# Properties predicted by machine learning for real and hypothetical materials

Formula & Space group & System & Theory & Remark & Result \\
\hline
Na7H4I3 & Amm2 & (102) slab & ML-r2SCAN+rVV10 & - & surface energy 0.34 J/m2 \\
Ru2CaGe & Cmcm & - & ML-r2SCAN meta-GGA & - & estimated band gap 0.00 eV \\
amorphous Ba2Sc2O5 on 4H-SiC & - & - & ML-r2SCAN with hybrid band edges & a learned potential made the glass; this method failed a lab check & electron barrier 0.21 eV \\
CaMgZnF6 & P-31c & Mg–Zn antisite pair, charge: 0 & ML-r2SCAN meta-GGA & - & energy to exchange two nearby atoms -0.10 eV \\
hexagonal GaN(11-20) with a tetragonal Ni2B(101) overlayer, lattice match 2 & - & - & ML-r2SCAN+rVV10 with HSE06 band edges & this method failed a lab check & electron barrier 1.21 eV \\
amorphous Mo59Si41 & - & - & ML-r2SCAN meta-GGA & a learned potential made the glass & formation energy -0.12 eV/atom \\
Sr6TeSe3S2 & C2/m & - & ML-HSE06 hybrid DFT & - & electronic permittivity 4.67 \\
HfTe2 & P2_1/c & substitutional H on the Te site (HTe) & ML-r2SCAN with HSE06 band edges & further charges may be stable & transition level above valence band (+1/0) 0.31 eV \\
amorphous 53La2O3-47Ta2O5 (mol%) & - & - & ML-r2SCAN meta-GGA & a learned potential made the glass & static dielectric constant 21.3 \\
ZrN(100)/1L-PtS2 contact & - & - & ML-r2SCAN+rVV10 & - & unrelaxed work of separation 2.12 J/m² \\
HfZr7Mn8C16 & Fmm2 & - & ML-r2SCAN meta-GGA & - & shear modulus 152 GPa \\
La2TbAu & P4/mmm & (001) slab & ML-r2SCAN meta-GGA & - & adsorption energy of O by r2SCAN -3.43 eV \\
SiO2(001) [P4_12_12] with a tetragonal CuAu(110) overlayer & - & - & ML-r2SCAN+rVV10 with HSE06 band edges & this method failed a lab check & electron barrier 3.77 eV \\
amorphous P38As23Se39 & - & - & ML-r2SCAN with HSE06's shift & a learned potential made the glass; this method failed a lab check & estimated Tauc gap 1.36 eV \\
NpCoC2 & P4/nmm & (001) slab & ML-r2SCAN meta-GGA & - & work function 2.93 eV \\
LuNbO4 & P2/c & interstitial H atom (H_i) & ML-HSE06 hybrid DFT & further charges may be stable & transition level above valence band (+1/0) 3.95 eV \\
Cs2GeS3 & C2/m & - & ML-r2SCAN and r2SCAN+rVV10 & - & static dielectric constant 6.9 \\
Cmc21 Si2N2O(110) on P-3m1 Ge2Sb2Te5(0001) & - & - & ML-r2SCAN+rVV10 & this method failed a lab check & work of separation 0.50 J/m² \\
V2AlC on α-Ga2O3(0001) & - & - & ML-r2SCAN with HSE06 band edges & this method failed a lab check & electron barrier 0.02 eV \\
Ca2NiGe & R-3m & - & ML-r2SCAN+rVV10 & - & bulk modulus 32.7 GPa \\
Hf-terminated SrHfO3(010) covered by Os(0001) & - & - & ML-r2SCAN+rVV10 with HSE06 band edges & - & electron barrier 2.73 eV \\
Mn7Ni7O16 & C2 & - & ML-r2SCAN+U & - & shear modulus 72 GPa \\
PbSnF6 & Cmme & (201) surface & ML-r2SCAN meta-GGA & - & ionization energy 8.80 eV \\
CaF2(111) covered by Ru(0001) & - & - & ML-r2SCAN+rVV10 with HSE06 band edges & - & electron barrier 3.82 eV \\